Machine-learning estimates, not calculations

{"formula": "β-Ga2O3", "case": "nearest-neighbor pair of Ta substituting for Ga and In substituting for Ga", "xc": "ML-predicted HSE06", "stabilization energy of the pair in In_Ga(0) + Ta_Ga(+2) → In_Ga–Ta_Ga(+2) [eV]": 0.03}
{"formula": "germanium", "case": "extra, interstitial H atom beside an O_Ge substitution", "xc": "ML-estimated HSE06", "binding energy (positive if they attract) (O_Ge(0) + H_i(-1) → O_Ge–H_i(-1)) [eV]": 1.9}
{"formula": "w-AlN", "case": "Ag_Al-Li_Al complex", "xc": "surrogate HSE06", "stabilization energy of the pair in Ag_Al(0) + Li_Al(+1) → Ag_Al–Li_Al(+1) [eV]": 0.75}
{"formula": "Hf0.5Zr0.5O2 in hafnia's polar orthorhombic form, with Hf and Zr in alternate (001) planes", "case": "Ge substituting for Zr as a nearest neighbour of a vacancy left by a missing O atom", "xc": "estimated HSE06", "binding energy when E_F lies at the conduction band's bottom [eV]": 0.4}
{"formula": "monoclinic ZrO2", "case": "carbon on the oxygen site paired with a Zn_Zr substitution", "xc": "ML-estimated HSE06", "binding energy (positive if they attract) (C_O(+2) + Zn_Zr(-2) → C_O–Zn_Zr(0)) [eV]": 2.38}
{"formula": "4H-SiC", "case": "Mn on interstitial sites with charge -1", "xc": "ML-r2SCAN", "hopping barrier for long-range diffusion [eV]": 2.61}
{"formula": "crystalline InGaZnO4, with Ga and Zn ordered in rows", "case": "iron at an indium site next to an extra, interstitial beryllium atom", "xc": "ML-HSE06", "complex binding energy, Fe_In(0) + Be_i(+2) → Fe_In–Be_i(+2) [eV]": 0.18}
{"formula": "diamond cubic silicon", "case": "complex of interstitial vanadium and substitutional Al", "xc": "estimated HSE", "E_b for Al_Si^{-} + vanadium_i^{2+} → (Al_Si-vanadium_i)^{+} (energy released on pairing) [eV]": 1.17}
{"formula": "ZnTe", "case": "Be interstitial, q = +2, zinc-blende", "xc": "ML-predicted r2SCAN", "migration barrier [eV]": 0.57}
{"formula": "wurtzite GaN", "case": "complex of Li at a Ga site and a Mn atom at an interstitial site", "xc": "estimated HSE06", "remark": "shallow levels aren't counted", "transition level above valence band (+2/+1) [eV]": 0.39}
{"formula": "β-Si3N4", "case": "single Ta atom replacing Si adjacent to Na occupying one Si site", "xc": "ML-estimated HSE06", "binding energy with pair and constituents neutral [eV]": 4.16}
{"formula": "zinc-blende BAs", "case": "Hf at a B site next to a Cr interstitial", "xc": "estimated HSE06", "binding energy (positive if they attract) (Hf_B(+1) + Cr_i(+1) → Hf_B–Cr_i(+2)) [eV]": -0.16}
{"formula": "α-Al2O3", "case": "interstitial Ta atoms in the +1 charge state", "xc": "surrogate r2SCAN", "migration enthalpy [eV]": 2.78}
{"formula": "rutile SnO2", "case": "Y on Sn's site next to interstitial N", "xc": "ML-HSE06", "binding energy (positive if they attract) (Y_Sn(-1) + N_i(0) → Y_Sn–N_i(-1)) [eV]": 0.46}
{"formula": "cubic BN", "case": "nearest-neighbor pair of a missing nitrogen atom and iron on the boron site", "xc": "surrogate HSE06", "energy released by the reaction Fe_B(-1) + v_N(+1) → Fe_B–v_N(0) [eV]": 3.91}
{"formula": "alpha-quartz SiO2", "sg": "P3221", "case": "nearest-neighbor pair of Lu at a Si site and As at a Si site", "xc": "surrogate HSE06", "remark": "shallow levels aren't counted", "transition level below conduction band (0/-2) [eV]": 2.48}